# Estimates from a network trained on simulations (not calculations)

HfSi(001) on top of TlBiS2(10-14), coincidence cell 2 by ML-r2SCAN+rVV10 with HSE06 band edges (remark: this method failed a lab check) -> Schottky barrier Φ_n -0.4 eV